Compound	Space group	Functional	Remark	Result
(301)-oriented tetragonal intermetallic Mg$_3$Ga$_2$ surface	P4/mbm	ML-RPBE	-	E$_{ads}$(H) from RPBE -0.1 eV
VZn$_3$/O-terminated diamond(111) metal-semiconductor junction	-	ML-r2SCAN meta-GGA	-	interfacial energy -4.0 J m⁻²
PtGa2 on H-terminated diamond(001)	-	ML-r2SCAN meta-GGA	-	interfacial energy 1.3 J m⁻²
glassy Ga$_{17}$Sn$_{31}$S$_{44}$Te$_8$	-	ML-r2SCAN meta-GGA	a learned potential made the glass	static relative permittivity 24
(10-12) BiAl(BO₃)₂ surface	P-31c	ML-r2SCAN meta-GGA	-	surface energy 0.7 J m⁻²
CrVO2(OH)2	Pm	ML-r²SCAN+rVV10	-	electron effective mass 4 m₀
glassy Sb$_{32}$B$_6$Te$_{54}$S$_8$	-	ML-r²SCAN+rVV10	a learned potential made the glass	density 5.5 g/cm³
Ti5Ge3 on c-BN(001)	-	ML-r²SCAN with HSE06 band edges	this method failed a lab check	barrier height Φ$_{Bn}$ 3.2 eV